Q: What does ML-r2SCAN give for the (100) surface of Rh2Ge (C2/m)?
A: The surface energy is 1.70 J/m2.

Q: What does ML-r²SCAN+rVV10 give for the LaSnTe2 (001) surface (P4/mmm)?
A: The surface energy is 0.37 J/m2.

Task: estimate the ML-r2SCAN result for amorphous Ni45N48Ti7 (remark: a learned potential made the glass).
Answer: density 5.58 g/cm³

Task: estimate the ML-r²SCAN+rVV10 with HSE06 band edges result for the Rh(001)–LaAlO3(10−14) interface.
Answer: electron barrier 2.05 eV